Surrogate-model predictions for known or invented materials (not first-principles results)

## YIn/BeTe (001) stack
ML-r²SCAN results
interfacial energy: -0.69 J/m^2

## MgGa2/diamond (110) stack
ML-r²SCAN results
interfacial energy: 3.72 J/m^2

## MgLa on ZnS(001)
ML-r²SCAN results
interfacial energy: -2.97 J/m^2

## PtBi on SiGe(110)
ML-r²SCAN results
interfacial energy: 0.05 J/m^2

## TiC/Si (111) stack
ML-r²SCAN results
interfacial energy: 0.82 J/m^2

## YRh5/SiGe (110) stack
ML-r²SCAN results
interfacial energy: -2.52 J/m^2

## CaPb3/Ge (100) stack
ML-r²SCAN results
interfacial energy: 0.28 J/m^2

## Ba/GaAs (100) stack
ML-r²SCAN results
interfacial energy: -2.39 J/m^2